A fitted model's guesses for materials that may not exist.

Q: What does ML-r2SCAN+rVV10 give for monolayer ZrSe3 on Bi(01-12)?
A: The unrelaxed work of separation is 0.52 J/m².

Task: estimate the ML-r2SCAN+rVV10 result for K2FrAsS4 [I-4].
Answer: hole mass 2.34 m_e

Task: estimate the ML-r2SCAN with HSE06 band edges result for the Ga2AsP(001)–Ta5Si3 interface (remark: this method failed a lab check).
Answer: electron barrier 1.02 eV

Q: What does ML-r2SCAN give for the BeTe(001)–Fe interface?
A: The interface energy is 3.55 J/m².